Estimates, from a fitted model

# ML-estimated band gap [eV]; ML-estimated highest phonon frequency [cm⁻¹]; ML-estimated tensile modulus [GPa]; ML-estimated Debye temperature Θ_D [K]
Zr₀.₈₅Hf₀.₁₅O₂ is 5.18, 760, 244, 550
Sb₄.₉₂As₀.₀₈S₆ is 1.53, 330, 34.8, 200
TiNi₁.₀₂₄Sn₀.₉₄I₀.₀₆ is 0.42, 270, 162, 400
cubic Cd₀.₁Hg₀.₉Cr₂S₄ [Fd3̄m] is 1.36, 400, 80, 250
CaLiF3 is 11.51, 430, 106, 550
Cs3Sb1.63Bi0.37Cl9 is 2.84, 310, 18.7, 150
KP15 is 1.60, 570, 36.1, 300
Sm₁.₉₅Pr₀.₀₅O₃ is 4.90, 560, 149, 370
P1.98Bi4As0.02S11 is 1.60, 560, 42.1, 200
CsEu0.92Sr0.08I3 is 2.68, 130, 17.7, 110
TaTe₃ClO₁₂ is 3.55, 1000, 70, 300
AgScSe₂ is 1.35, 250, 63, 220
PrMg₂H₇Pd is 1.07, 1500, 98, 420
CuC₀.₉₅₂S₀.₉₅₂O₀.₉₇Br₀.₀₃ is 2.78, 1700, 31.4, 240
CoIn0.3Al0.7Te is 0.84, 370, 115, 300
Ge2TeS3 is 2.33, 410, 28.7, 190
In₀.₃Ga₀.₇As₀.₂₈P₀.₇₂ is 1.93, 360, 109, 360
Ba₅.₅₂Sr₀.₄₈Al₄B₁₄O₃₃ is 4.53, 1400, 75, 380
CdTeBr is 2.17, 200, 28.7, 150
BaRbF₃ is 9.91, 290, 44.8, 240
La4Se2.98Mo0.02O4 [Amm2] is 1.84, 470, 83, 270
Zn0.37Hg0.63Se is 0.61, 220, 51, 180
BaScTlS3 is 2.07, 330, 70, 240
H₃YbAs₂O₈ is 4.02, 2000, 86, 380